Estimates from a network trained on simulations for materials that may not exist (not simulated directly).

## amorphous Hf-Sr-O-N (cation ratio Hf:Sr = 97:3, N/(N+O) = 0.44)
ML-r²SCAN+rVV10 results
remark: a learned potential made the glass
formation energy: -2.81 eV/atom

## cubic K2O(110)/4H SiC(11-20) heterointerface
ML-r²SCAN+rVV10 with HSE06 band edges results
valence offset (film less substrate): -1.38 eV